Machine-learning estimates, not calculations

* ferroelectric orthorhombic hafnia, S–Na complex (S(O)–Na(i)): ML-HSE complex binding energy (energy released on pairing) for (S(O)-Na(i))^••••••• formed from S(O)^•••••• + Na(i)^• -0.91 eV
* alpha-aluminum oxide (R-3c), Sn–H complex (Sn(Al)–H(i)): ML-HSE complex binding energy (energy released on pairing) for (Sn(Al)-H(i))^•• formed from Sn(Al)^• + H(i)^• -0.33 eV
* zinc-blende InP (F-43m), Hf on In's site next to interstitial C: surrogate HSE complex binding energy (energy released on pairing) for (Hf(In)-C(i))^•• formed from Hf(In)^• + C(i)^• -0.02 eV
* Cu2O (Pn-3m), Sr on Cu's site next to Sr on Cu's site: surrogate HSE complex binding energy (energy released on pairing) for p-type limit, E_F = E_v -0.14 eV
* CuAu-I ordered InGaAs2 (P-4m2), Mg on Ga's site next to interstitial K, an ordered alloy: estimated HSE complex binding energy (energy released on pairing) for (Mg(Ga)-K(i))^× formed from Mg(Ga)′ + K(i)^• 0.4 eV
* monoclinic zirconium dioxide (P2_1/c), N–Sn complex (N(O)–Sn(Zr)): ML-predicted HSE complex binding energy (energy released on pairing) for (N(O)-Sn(Zr))^••• formed from N(O)^••• + Sn(Zr)^× 0.85 eV
* 4H-silicon carbide, Ge–O complex (Ge(C)–O(C)): ML-predicted HSE complex binding energy (energy released on pairing) for neutral pair from neutral constituents 0.92 eV
* silicon-I, Pd–Be complex (Pd(Si)–Be(i)): ML-estimated HSE complex binding energy (energy released on pairing) for (Pd(Si)-Be(i))^• formed from Pd(Si)^× + Be(i)^• 1.17 eV
* ceria (cerium dioxide), Hf–Sc complex (Hf(Ce)–Sc(Ce)): ML-HSE complex binding energy (energy released on pairing) for (Hf(Ce)-Sc(Ce))^• formed from Hf(Ce)^× + Sc(Ce)^• 0.49 eV
* zinc-blende GaAs (F-43m), Se on As's site next to interstitial Li: surrogate HSE complex binding energy (energy released on pairing) for p-type limit, E_F = E_v -0.42 eV
* monoclinic gallium(III) oxide, Li–Mn complex (Li(Ga)–Mn(i)): ML-predicted HSE complex binding energy (energy released on pairing) for n-type limit, E_F = E_c 1.06 eV
* 2H-MoS2 (P63/mmc), F on S's site next to interstitial Cr: ML-HSE complex binding energy (energy released on pairing) for p-type limit, E_F = E_v -0.24 eV
* HfZrO4 (Pc), Mg on Zr's site next to interstitial Na, an ordered alloy: surrogate HSE complex binding energy (energy released on pairing) for (Mg(Zr)-Na(i))^• formed from Mg(Zr)^× + Na(i)^• 0.65 eV
* cubic indium(III) oxide, Al–Cu complex (Al(In)–Cu(In)): ML-HSE complex binding energy (energy released on pairing) for (Al(In)-Cu(In))′′ formed from Al(In)^× + Cu(In)′′ -0.01 eV
* hexagonal lanthana, Ge–Ta complex (Ge(La)–Ta(La)): ML-estimated HSE complex binding energy (energy released on pairing) for (Ge(La)-Ta(La))^• formed from Ge(La)′ + Ta(La)^•• 0.66 eV
* wurtzite AlN (P63mc), Hf on Al's site next to Nb on Al's site: estimated HSE complex binding energy (energy released on pairing) for E_F = E_v + E_g/2 -0.47 eV